Neither calculated nor measured, every value below is a machine-learned model's estimate of what the named method would find. Some random noise has been added.

The ML-r2SCAN value of the interfacial work of separation for an interface holding 4.3e14 atoms/cm² of P between Ag(111) and LaScO3(001) (orthorhombic perovskite structure) (remark: not checked against measurements) is about 1.0 J/m2.
If ML-r2SCAN+rVV10 is used for the interface between Al(111) and AlN(10-10) (wurtzite structure) containing Zr at a coverage of 0.44 ML (remark: this method failed its lab check), the resulting relaxed work of separation is 2.8 J/m².
ML-r2SCAN+rVV10 predicts the interfacial work of separation for Y(0001) on Mo-ended Mo2B(001) (CuAl2 structure) with an amount of P equivalent to 3/4 ML where the two meet (remark: this method has passed no lab check, and failed one on pairs that react) to be 3.0 J/m².
ML-r2SCAN predicts the impurity-modified work of separation for Fe(110)/Zr-ended aluminium diboride-type ZrB2(0001) with C at an areal density of 13.5 nm^-2 between film and substrate (remark: not checked against measurements) to be 5.4 J/m².
Checked the ML-r2SCAN+rVV10 interfacial work of separation (both surfaces relaxed, impurity retained by the one that binds it more strongly) for the TiN(001)/FeSi-type CoSi(001) stack with 7.8 N atoms per square nanometre between the layers (remark: this method has passed no lab check, and failed one on pairs that react) and got 2.1 J/m².
